Surrogate-model predictions

ML-estimated HSE06 gives a complex of magnesium at an indium site and yttrium substituting for gallium in crystalline InGaZnO4, with Ga and Zn ordered in rows a binding energy (positive if they attract) (between neutral defects) of 0.18 eV.

surrogate HSE06 predicts that the Mg_Mo-V_S pair in bulk 2H-MoS2 (remark: shallow levels aren't counted) has a position of the -1/-2 level above the VBM of 0.93 eV.

surrogate HSE06 gives a F_O substitution next to interstitial Cu in bixbyite Y2O3 a charge-conserving binding energy for F_O(-1) + Cu_i(-1) → F_O–Cu_i(-2) of 0.54 eV.

surrogate HSE06 gives a nickel atom at an interstitial site beside germanium replacing a silicon atom in silicon a binding energy (positive if they attract) (Ge_Si(0) + Ni_i(0) → Ge_Si–Ni_i(0)) of -0.07 eV.

ML-estimated HSE06 gives Be on B's site next to W on B's site in bulk hexagonal BN (remark: shallow levels aren't counted) a transition level above valence band (+2/+1) of 1.71 eV.

ML-estimated HSE06 gives zirconium at the hafnium position adjacent to vanadium in an interstitial position in monoclinic hafnium oxide (remark: shallow levels aren't counted) a (+2/+1) charge transition level above the VBM of 3.25 eV.

ML-estimated HSE06 predicts that C occupying one As site with the Sr-on-B substitution as its nearest neighbour in c-BAs has a charge-conserving binding energy for C_As(-1) + Sr_B(-1) → C_As–Sr_B(-2) of 0.43 eV.

ML-HSE06 gives the first-neighbour pair formed by a single Ta atom replacing Al and an interstitial K atom in α-Al2O3 a binding energy (Fermi level at mid-gap) of -0.64 eV.

ML-r2SCAN gives F on Te moving with a neighbouring V_Te, q = +3 in zinc-blende ZnTe a migration enthalpy of 1.38 eV.

estimated HSE06 predicts that a complex of one P atom in place of a host Si atom and S on the O sublattice at nearest-neighbour separation in zircon, ZrSiO4 has a binding energy of the pair in charge state +3 of -0.67 eV.

ML-estimated HSE06 gives the first-neighbour pair formed by a vacancy left by a missing Ce atom and a single Sr atom replacing Ce in fluorite CeO2 a binding energy of the -1 complex of 0.92 eV.

surrogate r2SCAN predicts that interstitially diffusing As with charge +1 in YF3 (Pnma) (orthorhombic) has a rate-limiting migration barrier of 0.97 eV.